Values estimated by a neural network for materials that may not exist.

ML-HSE06 + spin-orbit coupling gives In₀.₁₈₇₅Ga₀.₈₁₂₅As₀.₂₅Sb₀.₇₅/In₀.₀₆₂₅Al₀.₉₃₇₅As₀.₁₂₅Sb₀.₈₇₅, pseudomorphic on GaSb(001) (remark: this method failed a lab check) a valence band discontinuity ΔEv (positive if higher in In₀.₁₈₇₅Ga₀.₈₁₂₅As₀.₂₅Sb₀.₇₅) of 0.39 eV.

ML-r2SCAN+U predicts that MnLaNiTaO6 (Pc) has a shear modulus μ of 72 GPa.

ML-HSE06 gives CaHV₂O₇ (P2₁/c, no. 14) a predicted Eg of 3.81 eV.

an ML model of a dielectric-dependent hybrid + spin-orbit coupling gives Ca₀.₅Sr₀.₅SnO₃/SrTi₀.₅Zr₀.₅O₃, pseudomorphic on KTaO₃(001) (remark: this method failed a lab check) a conduction band discontinuity ΔEc (positive if higher in SrZr₀.₅Ti₀.₅O₃) of 0.48 eV.

ML-r2SCAN+rVV10 gives a Rh(111)/MoC(101̄1) stack (remark: this method failed a lab check) a work of interfacial separation per unit area of 4.62 J/m^2.

ML-r2SCAN predicts that HfPd/a-SiO₂ (remark: a learned potential made the glass) has an unrelaxed work of separation of 1.93 J/m^2.

ML-r2SCAN predicts that Ba2AgGa (P21/m) has a bulk elastic modulus of 22.4 GPa.

ML-r2SCAN gives Y₄N₂SeO₂(312̄) surface (C2/m, no. 12) a valence band maximum below the vacuum level of 4.07 eV.

ML-DD-RSH-CAM gives Co substituting for Ge in Al₂SiGe₇Te₂₄Pb₁₄ (P4̄n2, no. 118) (remark: further charges may be stable) a (0/+1) donor level above the valence band of 0.01 eV.

ML-r2SCAN, quasi-harmonic to first order gives NiCo₄Ga (C2/m, no. 12) a mean linear thermal expansion coefficient at room temperature from r2SCAN of 11.6 ppm/°C.

ML-r2SCAN gives the interface between Zr₅Pb₃ and F-terminated diamond(110) an interface energy per unit area of -4.43 J/m^2.

ML-r2SCAN predicts that a neutral vacant S site in Lu₂CdS₄ (Pnma, no. 62) (S-rich) has a formation enthalpy of 3.40 eV.